Estimates for ideal, clean interfaces

According to ML-predicted r²SCAN+rVV10, F-43m CuI(110) on F-43m TaRuSb(110) has a work of separation of 1.55 J/m².
At the ML-predicted r²SCAN+rVV10 level, trigonal SiTe$_2$(10$\bar{1}$0) grown on tetragonal Mo$_2$N(100) shows a work of separation of 1.78 J/m².
According to ML-predicted r²SCAN+rVV10, I4/mmm NbPd3(101) on P63/mmc Hf(0001) has a work of separation of 4.38 J/m².
According to ML-predicted r²SCAN+rVV10, orthorhombic BaZnF$_4$(010) grown on tetragonal CuInSe$_2$(101) has a work of separation of 0.29 J/m².
According to ML-predicted r²SCAN+rVV10, the Pb(001)/Nb$_2$O$_5$(100) interface (remark: this method failed a lab check: a work of adhesion's change between two substrates) has a work of separation of 0.46 J/m².
At the ML-predicted r²SCAN+rVV10 level, cubic CdS(110) grown on cubic LiH(100) shows a work of separation of 0.44 J/m².
According to ML-predicted r²SCAN+rVV10, Ti(0001) on TiB(101) (FeB structure) (remark: this method has passed no lab check, and failed one on pairs that react) has a work of separation of 5.16 J/m².
At the ML-predicted r²SCAN+rVV10 level, Fm-3m Au(110) on Fm-3m NdSb(100) shows a work of separation of 1.73 J/m².
According to ML-predicted r²SCAN+rVV10, trigonal CaZn$_2$P$_2$(0001) grown on monoclinic HfS$_3$(001) has a work of separation of 0.42 J/m².
At the ML-predicted r²SCAN+rVV10 level, Imma BaAg2(011) on Im-3m V(110) shows a work of separation of 1.96 J/m².
At the ML-predicted r²SCAN+rVV10 level, Pmmn Ag3Sn(100) on P63/mmc Tl(0001) shows a work of separation of 1.16 J/m².
According to ML-predicted r²SCAN+rVV10, tetragonal WSi$_2$(001) grown on hexagonal Nb$_2$GaC(10$\bar{1}$0) has a work of separation of 2.54 J/m².
According to ML-predicted r²SCAN+rVV10, P6/mmm LaCu2(10-11) on I4/mmm Ba2PbO4(001) (remark: this method failed a lab check: work of separation) has a work of separation of 2.13 J/m².
According to ML-predicted r²SCAN+rVV10, cubic ZrMo$_2$(100) grown on SiO$_2$(001) (P4$_3$2$_1$2) (remark: this method failed a lab check: work of separation) has a work of separation of 3.39 J/m².
According to ML-predicted r²SCAN+rVV10, tetragonal NbTe$_4$(110) grown on cubic TiIr$_3$(110) has a work of separation of 2.3 J/m².
At the ML-predicted r²SCAN+rVV10 level, the Hf(0001)/TiB(101) interface (remark: this method has passed no lab check, and failed one on pairs that react) shows a work of separation of 4.84 J/m².